Neural-network predictions (not first-principles results).

Formula & Space group & System & Functional & Remark & Result \\
\hline
BaCuTe$_{2}$O$_{7}$ (120) & Ama2 & - & ML-r2SCAN meta-GGA & - & surface energy σ 0.71 J m⁻² \\
intermetallic Ca$_{2}$Ir$_{2}$Co & C2/c & (Ir_Co + Co_Ir) defect complex, charge: 0 & ML-r2SCAN meta-GGA & - & ΔE for site exchange of a nearby atom pair 0.50 eV \\
strontium indium gallium selenide (Sr$_{2}$InGaSe$_{5}$) & Cmc2$_{1}$ & (041) slab & ML-RPBE & - & RPBE adsorption energy of CO -0.24 eV \\
intermetallic HfV$_{2}$Al$_{4}$ (001) & I4/mmm & - & ML-DFT (PBEsol) & - & workfunction 3.92 eV \\
Pd8Sn2Bi & Immm & - & ML-r2SCAN meta-GGA & - & E$_{f}$ -0.38 eV per atom \\
CaMgSn$_{12}$Pd$_{6}$Au$_{6}$ & P312 & - & ML-r2SCAN meta-GGA & - & E$_{f}$ -0.36 eV per atom \\
NbCr3Au2C2 & Pm-3m & - & ML-r2SCAN meta-GGA & - & bulk modulus K 180 GPa \\
Ca$_{5}$P$_{3}$O$_{12}$F (0001) [P6$_{3}$/m]/K$_{2}$PdCl$_{4}$ (100) [P4/mmm] interface & - & - & ML-r2SCAN+rVV10 & this method failed a lab check & work per unit area to separate the interface into two free surfaces 0.37 J m⁻² \\
aluminum scandium oxide (AlSc$_{3}$O$_{6}$) & Ia$\bar{3}$ & neutral scandium vacancy, Sc-rich regime & ML-r2SCAN meta-GGA & - & formation enthalpy 13.48 eV \\
BeSiN$_{2}$ & Pna2$_{1}$ & substitutional aluminum impurity at the beryllium site & ML-HSE06 hybrid DFT & further charges may be stable & trap level E$_{t}$ − E$_{v}$ (0/+) 5.93 eV \\
SnMgGeS$_{4}$ & R$\bar{3}$m & - & ML-r2SCAN+rVV10 & - & E$_{f}$ -0.67 eV per atom \\
V5Fe6Sn & Immm & (110) surface & ML-r2SCAN meta-GGA & - & workfunction 4.27 eV \\